crystal & space group & functional & remark & estimated band gap [eV] \\
\hline
Cd$_2$MgSb$_6$ & #51 & ML-DFT-HSE06 & - & 0.57 \\
Ba21TlIn27Ga12Bi3 & P4/mmm & ML-DFT-HSE06 & - & 0.00 \\
YLuCs$_2$Si$_2$S$_8$ & #1 & ML-DFT-HSE06 & - & 3.89 \\
CdInPS & R3m & ML-DD-r2SCANH with spin-orbit coupling & - & 1.73 \\
BeZnO$_2$ & #33 & ML-evGW0 & - & 5.94 \\
Fr4CsNp2IrBr15 & C2/m & ML-DFT-HSE06 & - & 1.75 \\
Cs2CaCdBi2 & P-4m2 & ML-DFT-HSE06 & - & 0.73 \\
ScZn$_{23}$Cd$_8$Te$_{32}$ & #111 & ML-DFT-HSE06 & - & 0.46 \\
LaLi$_3$I$_6$ & #12 & ML-DFT-HSE06 & - & 4.03 \\
Hf$_3$Dy$_4$S$_{12}$ & #146 & ML-DFT-HSE06 & 4f levels left out & 2.76 \\
PaAlBr$_4$Cl$_3$F & #1 & ML-GW (G0W0@r2SCAN) & - & 4.92 \\
AmMnSi$_2$O$_6$ & #15 & ML-DFT-HSE06 & - & 2.54 \\
V$_2$Gd$_2$O$_7$ & #2 & ML-DFT-HSE06 & - & 2.21 \\
MgGaAlSnN4 & P-421c & ML-DFT-HSE06 & - & 2.73 \\
Sr3VO5 & P4212 & ML-GW (G0W0@r2SCAN) & - & 2.05 \\
NbO$_2$I & #8 & ML-DFT-HSE06 & - & 1.53 \\
Be2InTaN4 & I4/m & ML-DFT-HSE06 & - & 3.46 \\
Ca2NdNbO6 & P21/c & ML-DFT-HSE06 & 4f levels left out & 4.92 \\
MgSnSb2 & P-42c & ML-DFT-HSE06 & - & 0.63 \\
CuMgCaH$_5$ & #40 & ML-DFT-HSE06 & - & 2.76 \\
ordered Sr$_{0.75}$Ca$_{0.25}$SiO$_3$ & #5 & ML-DFT-HSE06 & - & 6.33 \\
WZr$_3$N$_6$ & #199 & ML-DFT-HSE06 & - & 2.17 \\
SrCaMgBr6 & P-31c & ML-DFT-HSE06 & - & 5.70 \\
Ga$_3$ScS$_6$ & #141 & ML-DD-RSH-CAM with spin-orbit coupling & - & 2.35 \\